compound & theory & remark & E [GPa] \\
\hline
amorphous Fe$_{0.91}$P$_{0.05}$Zr$_{0.04}$ & ML-r2SCAN meta-GGA & a learned potential made the glass; the modulus is about 15% above a fully relaxed glass's & 141 \\
amorphous Zr39Si23Pb21Ta17 & ML-r2SCAN meta-GGA & a learned potential made the glass; the modulus is about 15% above a fully relaxed glass's & 96 \\
amorphous Pb$_{0.5}$S$_{0.33}$H$_{0.17}$ & ML-r2SCAN+rVV10 & a learned potential made the glass & 26.2 \\
amorphous La$_{0.37}$Ge$_{0.28}$Nb$_{0.19}$Hf$_{0.16}$O$_{x}$ & ML-r2SCAN+rVV10 & a learned potential made the glass & 84 \\
amorphous Al$_{0.63}$Si$_{0.37}$O$_{x}$ & ML-r2SCAN+rVV10 & a learned potential made the glass & 111 \\
amorphous indium zinc tin oxide (Zn/(In+Zn+Sn) = 0.42, Sn/(In+Zn+Sn) = 0.04) & ML-r2SCAN+rVV10 & a learned potential made the glass & 104 \\
amorphous Hf87Al8Zr5 oxide & ML-r2SCAN+rVV10 & a learned potential made the glass & 152 \\
amorphous As36S29Te35 & ML-r2SCAN+rVV10 & a learned potential made the glass & 17.6 \\
amorphous Al$_{0.53}$Ti$_{0.35}$Ge$_{0.12}$O$_{x}$ & ML-r2SCAN+rVV10 & a learned potential made the glass & 133 \\
amorphous La$_{0.52}$Si$_{0.43}$Zr$_{0.05}$O$_{x}$ & ML-r2SCAN+rVV10 & a learned potential made the glass & 79 \\
amorphous zirconium aluminum hafnium oxynitride (Zr$_{0.44}$Al$_{0.31}$Hf$_{0.25}$O$_{1.581}$N$_{0.176}$) & ML-r2SCAN+rVV10 & a learned potential made the glass & 149 \\
amorphous Sb30Ga7Ge63 & ML-r2SCAN+rVV10 & a learned potential made the glass & 59 \\